Machine-learning estimates, not calculations

crystal  functional  remark  work of separation [J/m²]
P6_3/mmc MoTe2(0001)/C2/c ZnSiO3(100) junction  ML-predicted r2SCAN+rVV10  -  0.5
Pm-3m PdCu3(110) on F-43m SiC(110)  ML-predicted r2SCAN+rVV10  this method failed a lab check: work of separation  2.9
Fd-3m YRh2(110) on I41md TaAs(001)  ML-predicted r2SCAN+rVV10  -  4.5
Al(001) bonded to Mo2N(001) (anti-anatase structure)  ML-predicted r2SCAN+rVV10  this method has passed no lab check, and failed one on pairs that react  2.9
Fm-3m InTe(100)/Cmcm ZrSi2(021) junction  ML-predicted r2SCAN+rVV10  -  0.9
Ce(001) on HfN(110) (rock salt structure)  ML-predicted r2SCAN+rVV10  this method has passed no lab check, and failed one on pairs that react  3.1
I4/mcm V5Si3(101)/P-31m SrSb2O6(11-20) junction  ML-predicted r2SCAN+rVV10  this method failed a lab check: work of separation  3.4
Pbam Ru5Si3(100) on Pm-3m CuAu3(100)  ML-predicted r2SCAN+rVV10  -  3.5
R-3m BaTiF6(11-20)/Pmn2_1 Cu2ZnSiS4(010) junction  ML-predicted r2SCAN+rVV10  -  0.3
Pm-3m NiAl(110)/R-3 CaSnO3(10-14) junction  ML-predicted r2SCAN+rVV10  this method failed a lab check: work of separation  1.9
Nb(110) on LiGaO2(010) (β-NaFeO2 structure)  ML-predicted r2SCAN+rVV10  this method failed a lab check: a work of adhesion's change between two substrates  2.5
P4/nmm LaSF(001)/I4/mmm Ba4Sb2O(001) junction  ML-predicted r2SCAN+rVV10  -  0.4
P4_2/mnm CoGa3(111)/P6/mmm ZrB2(10-11) junction  ML-predicted r2SCAN+rVV10  -  2.7
P6_3/mmc C(0001)/Pm-3m CsAu(110) junction  ML-predicted r2SCAN+rVV10  this method failed a lab check: work of separation  0.3
Al(001) on TaB(111) (CrB structure)  ML-predicted r2SCAN+rVV10  this method has passed no lab check, and failed one on pairs that react  3.5
C2/m Ni3Sn4(001) on R-3m TlBiS2(0001)  ML-predicted r2SCAN+rVV10  this method failed a lab check: work of separation  0.5